Surrogate-model predictions

* Ta2Si (112) covered by NiSb (0001): ML-r2SCAN+rVV10 work of separation (WoS) 4.3 J m-2